These calculated values have been blurred a little, so none is exact

formula  space group  system  method  remark  result
HfO2  Pca21  Sc_Hf-Zr_Hf pair  approximate HSE06  -  CBM-referenced depth of ε(+1/0) 5.56 eV
wurtzite ZnO  -  complex of a N_O substitution and substitutional nitrogen on the oxygen sublattice  approximate HSE06  the host may rearrange around N_O–N_O(+3); the host may rearrange around N_O(+3)  pair binding energy (N_O(0) + N_O(+3) → N_O–N_O(+3)) 4.18 eV
monoclinic ZrO2  P21/c  nearest-neighbour pair of N substituting for O and one Hf atom in place of a host Zr atom  approximate HSE06  -  energy released by the reaction Hf_Zr(0) + N_O(+2) → Hf_Zr–N_O(+2) 0.16 eV
wurtzite AlN  -  complex of the O_N substitutional defect and Y at a site normally held by Al at nearest-neighbour separation  approximate HSE06  -  ε(+1/-1) referenced to the valence band edge 4.68 eV
HfSiO4  I41/amd  Pd in interstitial configuration [+2], zircon-type  approximate r2SCAN  -  activation energy for migration (along [0 0 1]) 1.04 eV
zinc-blende CdTe  -  In on Cd's site next to a vacancy of Cd  approximate HSE06  -  stabilization energy of the pair in In_Cd(+1) + v_Cd(-2) → In_Cd–v_Cd(-1) 0.23 eV
germanium  -  indium at a germanium site beside gallium in place of one germanium atom  approximate HSE06  -  transition level above valence band (0/-1) 0.59 eV
2H-WS2  -  one Re atom in place of a host W atom in the first coordination shell of a vacancy left by a missing W atom  approximate HSE06  the donor level of Re_W is probably too deep  reaction energy gain for Re_W(+1) + v_W(-2) → Re_W–v_W(-1) 1.48 eV
MgO  -  Sb on interstitial sites with charge +5, rock-salt  approximate HSE06  1 of the search's elastic bands or relaxations gave no result, which could hide a lower path; In r2SCAN another form that isn't compact lies up to 0.5 eV below the one that the barrier counts from  rate-limiting migration barrier (in all three dimensions) 3.54 eV
Cu2O  Pn-3m  first-neighbour pair formed by one H atom in an interstitial position and substitutional Cl on the O site  approximate HSE06  -  transition level above valence band (+1/0) 0.42 eV
C  Fd-3m  interstitial Ag, q = +1, diamond-cubic  approximate HSE06  -  activation energy for migration (in all three dimensions) 3.22 eV
InGaZnO4  P2/m  N on O's site next to interstitial F, an ordered alloy  approximate HSE06  N_O–F_i can rearrange into a lower defect; F_i can rearrange into a lower defect  fixed-charge binding energy (q = -2) -0.33 eV
Si  Fd-3m  Ag interstitial in charge state +1, diamond-cubic  approximate r2SCAN  -  migration enthalpy (in all three dimensions) 0.68 eV
wurtzite GaN  -  In_Ga-H_i complex  approximate HSE06  -  fixed-charge binding energy (q = -1) 0.3 eV
4H-SiC  P63mc  P occupying one Si site directly beside Ga occupying one Si site  approximate HSE06  -  binding energy at E_F = the conduction band's bottom 0.41 eV
Si2N2O  Cmc21  vacant N site in the first coordination shell of the Si vacancy  approximate HSE06  v_N–v_Si(-1) can rearrange into a lower defect; v_N–v_Si(-2) can rearrange into a lower defect; v_N–v_Si can rearrange into a lower defect  transition level for -1/-2 relative to the VBM 2.68 eV
rutile SnO2  -  substitutional Ga on the Sn sublattice paired with a V_O vacancy  approximate HSE06  -  binding energy (positive if they attract) (Fermi level at the conduction band's bottom) 0.67 eV
alpha-Al2O3  R-3c  nearest-neighbour pair of Y at a site normally held by Al and a single Hf atom replacing Al  approximate HSE06  -  0/-1 level, VBM-referenced 6.8 eV
β-Si3N4  P63/m  Mg on Si's site next to O on N's site  approximate HSE06  -  binding energy (Fermi level at the valence band's top) 1.36 eV
β-Ga2O3  -  Zr occupying one Ga site adjacent to the Al-on-Ga substitution  approximate HSE06  -  binding energy of the complex formed via Al_Ga(0) + Zr_Ga(+1) → Al_Ga–Zr_Ga(+1) 0.27 eV
Y2O3  Ia-3  -2 state of interstitially diffusing S, bixbyite  approximate HSE06  In r2SCAN a form with the displaced host atom further from the guest, or the host further rearranged, lies up to 1.1 eV below the lowest compact form  activation energy for migration (in all three dimensions) 1.68 eV
2H-WSe2  P63/mmc  nearest-neighbour configuration of the Se monovacancy and N substituting for Se  approximate HSE06  -  +1/0 charge-state transition energy above the VBM 1.2 eV
bcc Ta  -  Cu_Ta–V_Ta pair  approximate r2SCAN  -  kinetic barrier to long-range diffusion (in all three dimensions) 1.38 eV
zinc-blende InP  -  vacancy left by a missing In atom adjacent to one Si atom in place of a host In atom  approximate HSE06  Si_In–v_In can rearrange into a lower defect; v_In can rearrange into a lower defect  binding energy for E_F pinned at the conduction band's bottom 1.2 eV